Estimates, from a fitted model

Columns: ML-estimated Debye temperature [K]; ML-estimated shear modulus [GPa]
Tl2Pt2.75Pd0.25 211 45.1
Cr7B3 (chromium boride) 802 184
Na2.25Rb0.75MgC2ClO6 381 21.5
ordered Zr0.5Ti1.5Mn3S10 319 28.1
As2PdPt 224 37.8
KZnI3 (potassium zinc iodide) 118 6.0
LuV6Al6 intermetallic 506 80
Co5Sn2 intermetallic 330 59
Er5Ni2Pt4 intermetallic 224 43.0
HfRu2 intermetallic 311 75
Tb6BiAl5 intermetallic 262 39.1
CuRh2Se3.79Te0.21 194 24.1
Mn2Re2O7 459 76
Na2.22K1.48NiTeO6 405 35.7
Cr2.76Nb0.24 565 108
CeO12Os4 402 76
Gd3As (gadolinium arsenide) (Pnma) 205 29.9
BaGe12Ni4 322 43.5
Li0.7Na0.3 241 3.18
GeCo3N 365 81
Hf(Sn3Ru)4 intermetallic 265 49.4
Al1.01Co0.495Ni0.297Ru0.198 intermetallic 560 103
As3Ru 388 86
Si1.59Bi1.94Te4.6S0.4 160 14.7
TiNbTaC3 (titanium niobium tantalum carbide) 719 215
B2Cr0.532Mn2.128Rh5 370 88
BaCu2SnS2O2 285 30.2
La4AlOs intermetallic 173 20.7
SrNbHg6Ir6O24 265 40.9
ordered Hg0.5Zn0.5S 224 23.5
Mn1.13Sb0.9Ge0.1 242 28.7
Re3Ge6.36Ga0.64 422 111